Predictions of a model fitted to DFT for materials that may not exist.

Calculations on amorphous Ta86Ge14 oxynitride with 50% N with ML-r2SCAN with HSE06's shift (remark: a learned potential made the glass; this method failed a lab check) yield an estimated Tauc optical gap of 3.20 eV.